Estimates for ideal, clean interfaces

| Crystal | Method | Remark | Work of separation W_sep [J/m2] |
|---|---|---|---|
| cubic NiAl(110)/cubic Mo3Ga(110) stack | estimated r2SCAN+rVV10 | - | 4.29 |
| Fe(110) on top of Mo-terminated A15-type Mo3Si(110) | estimated r2SCAN+rVV10 | this method has passed no lab check, and failed one on pairs that react | 5.32 |
| cubic SrPd2(110)/rhombohedral NaRhO2(0001) stack | estimated r2SCAN+rVV10 | this method failed a lab check: work of separation | 1.2 |
| Imma BaAg2(121) on P213 CoSi(100) | estimated r2SCAN+rVV10 | - | 2.02 |